Machine-learning estimates, not calculations

formula & theory & remark & work of separation [J/m²] \\
\hline
Fe(100)/ThOS(001) junction & ML-estimated r2SCAN+rVV10 & this method failed a lab check: work of separation & 2.5 \\
Pm-3m ZrRu(111) on R-3c Al2O3(0001) & ML-estimated r2SCAN+rVV10 & this method failed a lab check: work of separation & 3.42 \\
Ir(001) on Ta2Si(101) (CuAl2 structure) & ML-estimated r2SCAN+rVV10 & this method has passed no lab check, and failed one on pairs that react & 5.81 \\
Fd-3m MgRh2O4(100) on I-42d CuInTe2(001) & ML-estimated r2SCAN+rVV10 & - & 2.43 \\
InGaN$_2$(010) [wurtzite (10-10)]/CaCl$_2$(100) junction & ML-estimated r2SCAN+rVV10 & - & 0.59 \\
ScAl$_3$(100)/WC(11$\bar{2}$0) junction & ML-estimated r2SCAN+rVV10 & - & 3.53 \\
TcP$_3$(100)/BaI$_2$(100) junction & ML-estimated r2SCAN+rVV10 & - & 0.58 \\
LaMg(110)/KErS$_2$(0001) junction & ML-estimated r2SCAN+rVV10 & this method failed a lab check: work of separation & 0.19 \\
Be(0001)/AlTi$_4$N$_3$(0001) junction & ML-estimated r2SCAN+rVV10 & - & 4.63 \\
HfB$_2$(11$\bar{2}$0)/AlN(11$\bar{2}$0) junction & ML-estimated r2SCAN+rVV10 & this method failed a lab check: work of separation & 2.48 \\
ZrS(001)/YZn(100) junction & ML-estimated r2SCAN+rVV10 & - & 2.02 \\
PrB$_6$(111)/TaS$_2$(0001) junction & ML-estimated r2SCAN+rVV10 & - & 0.99 \\